Estimated by a model fitted to DFT

We ran ML-predicted r2SCAN+rVV10 on Pm-3m NbIr3(100) on Im-3m Li(100) and found that its work of separation W_sep is 3.4 J m⁻². We ran ML-predicted r2SCAN+rVV10 on Fm-3m Th(100) on Pm-3m VTc(110) and found that its work of separation W_sep is 3.56 J m⁻². We ran ML-predicted r2SCAN+rVV10 on NbAs₂(101̄) with an AuSn₄(001) overlayer and found that its work of separation W_sep is 1.19 J m⁻². We ran ML-predicted r2SCAN+rVV10 on YScO₃(100) with a NaLuS₂(101̄4) overlayer and found that its work of separation W_sep is 1.13 J m⁻². When CuAlS₂(110) with a LaCuO₃(112̄0) overlayer is calculated with ML-predicted r2SCAN+rVV10 (remark: this method failed a lab check: work of separation), the work of separation W_sep is 1.9 J m⁻². We ran ML-predicted r2SCAN+rVV10 on K₂SnCl₆(110) with a BaAgSb(101̄0) overlayer and found that its work of separation W_sep is 1.05 J m⁻². We ran ML-predicted r2SCAN+rVV10 on a Cu(111)/LaPO₄(010) stack (remark: this method failed a lab check: a work of adhesion's change between two substrates) and found that its work of separation W_sep is 0.58 J m⁻². We ran ML-predicted r2SCAN+rVV10 on a Cu(111)/WO₃(1̄01) stack (remark: this method failed a lab check: a work of adhesion's change between two substrates) and found that its work of separation W_sep is 0.81 J m⁻². We ran ML-predicted r2SCAN+rVV10 on P63/mmc Zn(0001) on P63/mmc GaSe(0001) (remark: this method failed a lab check: work of separation) and found that its work of separation W_sep is 0.4 J m⁻². We ran ML-predicted r2SCAN+rVV10 on V₂GaC(0001) with a β-W(110) overlayer and found that its work of separation W_sep is 5.47 J m⁻². When TiSe(101̄0) with a TiGa₃(101) overlayer is calculated with ML-predicted r2SCAN+rVV10, the work of separation W_sep is 1.78 J m⁻². We ran ML-predicted r2SCAN+rVV10 on InSiTe₃(0001) with an Ag(111) overlayer (remark: this method failed a lab check: work of separation) and found that its work of separation W_sep is 0.8 J m⁻². We ran ML-predicted r2SCAN+rVV10 on TaB(010) with a CrO₂(110) overlayer and found that its work of separation W_sep is 3.82 J m⁻². When NbIr₃(100) with a V₃B₂(110) overlayer is calculated with ML-predicted r2SCAN+rVV10, the work of separation W_sep is 6.03 J m⁻². When Nb₅B₆(010) with a LuRh₂(100) overlayer is calculated with ML-predicted r2SCAN+rVV10, the work of separation W_sep is 4.84 J m⁻². We ran ML-predicted r2SCAN+rVV10 on InNbO₄(110) with a MnPS₃(001) overlayer and found that its work of separation W_sep is 0.3 J m⁻². When Li₂Se(111) with a TiRe(110) overlayer is calculated with ML-predicted r2SCAN+rVV10 (remark: this method failed a lab check: work of separation), the work of separation W_sep is 0.86 J m⁻². We ran ML-predicted r2SCAN+rVV10 on CdP₂(010) with a Nb₃Si(100) overlayer (remark: this method failed a lab check: work of separation) and found that its work of separation W_sep is 2.8 J m⁻². When a Sb(0001)/tetragonal zirconia-type ZrO₂(001) stack is calculated with ML-predicted r2SCAN+rVV10 (remark: this method failed a lab check: a work of adhesion's change between two substrates), the work of separation W_sep is 0.35 J m⁻². We ran ML-predicted r2SCAN+rVV10 on Fd-3m LuIr2(110) on Cmcm Gd3NbO7(100) (remark: this method failed a lab check: work of separation) and found that its work of separation W_sep is 2.43 J m⁻². When Pd₇Se₄(010) with a Ni(111) overlayer is calculated with ML-predicted r2SCAN+rVV10, the work of separation W_sep is 2.73 J m⁻². When Cs₂PtC₂(112̄0) with a SrAg₅(112̄1) overlayer is calculated with ML-predicted r2SCAN+rVV10 (remark: this method failed a lab check: work of separation), the work of separation W_sep is 0.84 J m⁻². When PdSi(101) with an Ag(111) overlayer is calculated with ML-predicted r2SCAN+rVV10, the work of separation W_sep is 2.06 J m⁻². When Ni(100) with a ZrTe(101̄0) overlayer is calculated with ML-predicted r2SCAN+rVV10, the work of separation W_sep is 2.04 J m⁻². We ran ML-predicted r2SCAN+rVV10 on I4/mmm MoSi2(101) on Fm-3m Pt(110) and found that its work of separation W_sep is 4.67 J m⁻². We ran ML-predicted r2SCAN+rVV10 on CuCl(110) with a tetragonal ZrO₂(001) overlayer and found that its work of separation W_sep is 0.9 J m⁻². We ran ML-predicted r2SCAN+rVV10 on HfRu(111) with an IrO₂(100) overlayer and found that its work of separation W_sep is 4.8 J m⁻². We ran ML-predicted r2SCAN+rVV10 on a CoAl(110)/HfSi₂(101) stack (remark: this method has passed no lab check, and failed one on pairs that react) and found that its work of separation W_sep is 3.18 J m⁻². When TaS₃(102̄) with a Pb(100) overlayer is calculated with ML-predicted r2SCAN+rVV10, the work of separation W_sep is 0.36 J m⁻². We ran ML-predicted r2SCAN+rVV10 on trigonal La₂O₃(0001) with a LaMg₃(111) overlayer (remark: this method failed a lab check: work of separation) and found that its work of separation W_sep is 0.95 J m⁻². When CsCl(110) with a Ta₂Se₃(101̄) overlayer is calculated with ML-predicted r2SCAN+rVV10 (remark: this method failed a lab check: work of separation), the work of separation W_sep is 0.39 J m⁻². We ran ML-predicted r2SCAN+rVV10 on Sn(110) with a Bi₄Se₃(0001) overlayer and found that its work of separation W_sep is 0.54 J m⁻².